Task: estimate the ML-HSE06 hybrid DFT result for KHg(NO3)Br2 (P63/mmc).
Answer: high-frequency dielectric constant 2.76

Q: What does ML-r2SCAN meta-GGA give for C16H10S2 (P-1)?
A: The r2SCAN-calculated ε_inf is 3.57.

Q: What does ML-HSE06 hybrid DFT give for BaTiGeBi6O14 (P-1)?
A: The high-frequency dielectric constant is 4.79.

Q: What does ML-HSE06 hybrid DFT give for Ag2CdZn3Ga2S8 (P1)?
A: The high-frequency dielectric constant is 5.39.

Q: What does ML-PBE0 give for BaZr4(PO4)6 (R-3)?
A: The high-frequency dielectric constant is 2.76.

Q: What does ML-HSE06 hybrid DFT give for Y2CaF8 (P-1)?
A: The high-frequency dielectric constant is 2.32.

Q: What does ML-r2SCAN and HSE06 give for Rb2Ba2UO6 (rubidium barium uranium oxide) (C2/m)?
A: The high-frequency dielectric constant is 3.08.

Task: estimate the ML-r2SCAN meta-GGA result for Cs8AuTl3In5Ga3 (P63).
Answer: r2SCAN-calculated ε_inf 9.6

Q: What does ML-r2SCAN meta-GGA give for La3Si2O7F3 (P21)?
A: The high-frequency dielectric constant is 3.19.

Task: estimate the ML-r2SCAN+U+rVV10 and HSE06 result for Rb4MnO3 (rubidium manganese oxide) (P-1).
Answer: high-frequency dielectric constant 3.08

Task: estimate the ML-HSE06 hybrid DFT result for pyrochlore thulium stannate.
Answer: high-frequency dielectric constant 3.84

Task: estimate the ML-HSE06 hybrid DFT result for K2MnSn3O8 (R3m).
Answer: high-frequency dielectric constant 3.17

Q: What does ML-r2SCAN meta-GGA give for BaBe2O4 (barium beryllium oxide) (P422)?
A: The high-frequency dielectric constant is 3.15.

Task: estimate the ML-r2SCAN meta-GGA result for MgYO(BO3) (P-1).
Answer: r2SCAN-calculated ε_inf 3.09

Task: estimate the ML-HSE06 hybrid DFT result for Na2SrV3P6H2O24 (P-1).
Answer: high-frequency dielectric constant 3.11

Q: What does ML-r2SCAN meta-GGA give for dilithium carbonate (Li2CO3) (P21/m)?
A: The high-frequency dielectric constant is 2.35.